Estimates for ideal, clean interfaces

Calculations on zinc gallate (100) grown on sodium hydride (100) with estimated r²SCAN+rVV10 yield a separation work of 1.18 J m-2.
With estimated r²SCAN+rVV10, we obtain for thorium tetrachloride (001) grown on KSmS2(10-14) a separation work of 0.56 J m-2.
Calculations on manganese aluminum (201) grown on copper(100) with estimated r²SCAN+rVV10 yield a separation work of 3.04 J m-2.
With estimated r²SCAN+rVV10, we obtain for Fm-3m Co2MnGa(110) on I4/mcm CoSn2(100) a separation work of 2.24 J m-2.
With estimated r²SCAN+rVV10, we obtain for Fd-3m Fe3O4(111) on R-3 CaPtF6(01-12) (remark: this method failed a lab check: work of separation) a separation work of 2.94 J m-2.
Calculations on P63/mcm Sc5Si3(0001) on P63/mmc Cd(0001) with estimated r²SCAN+rVV10 yield a separation work of 2 J m-2.
Calculations on gallium arsenide (111)A grown on SrAgP(10-10) with estimated r²SCAN+rVV10 yield a separation work of 0.95 J m-2.
With estimated r²SCAN+rVV10, we obtain for the magnesium oxide (110)–nickel monoaluminide (110) interface (remark: this method failed a lab check: a work of adhesion's change between two substrates) an ideal work of separation (W_sep) of 1.98 J m-2.
Calculations on Ba3SnO(110) grown on dititanium oxide (0001) with estimated r²SCAN+rVV10 yield a separation work of 1.27 J m-2.
With estimated r²SCAN+rVV10, we obtain for CuPd(110) on WSi2(110) (molybdenum disilicide structure) (remark: this method has passed no lab check, and failed one on pairs that react) an ideal work of separation (W_sep) of 3.88 J m-2.
With estimated r²SCAN+rVV10, we obtain for P-3m1 ZrSe2(0001) on R3m MoS2(0001) a separation work of 0.29 J m-2.
With estimated r²SCAN+rVV10, we obtain for SmSI(0001) grown on bismuth oxybromide (001) a separation work of 0.17 J m-2.
Calculations on TaRu(101) grown on dirhodium phosphide (100) with estimated r²SCAN+rVV10 yield a separation work of 5.25 J m-2.
Calculations on Y2BiO2(103) grown on bismuth oxyselenide (103) with estimated r²SCAN+rVV10 (remark: this method failed a lab check: work of separation) yield a separation work of 1.7 J m-2.
With estimated r²SCAN+rVV10, we obtain for P63/mmc Mo2GaC(0001) on P4/nmm WO3(001) (remark: this method failed a lab check: work of separation) a separation work of 1.67 J m-2.
Calculations on TiTc(111) grown on Y5Si3(0001) with estimated r²SCAN+rVV10 yield a separation work of 3.62 J m-2.